{"compound": "amorphous SnO2–In2O3–WO3–ZrO2 (46.2 mol% SnO2, 15.6 mol% In2O3, 23.1 mol% WO3, 15 mol% ZrO2)", "method": "ML-r2SCAN+rVV10", "remark": "a learned potential made the glass", "Young's modulus [GPa]": 102}